Compound; Symmetry; Theory; Log moment slope with log volume
Cd2CrSnO6; P4/mmm; ML-r2SCAN+U; 0.4